Calculated results with some random noise added

## silicon, tin at a silicon site paired with a silicon atom at an interstitial site
approximate HSE06 results
transition level for +2/0 relative to the VBM: 0.31 eV

## beta-Ga2O3, complex of an Al_Ga substitution and Mg substituting for Ga
approximate HSE06 results
location of ε(0/-1) above the valence band edge: 0.37 eV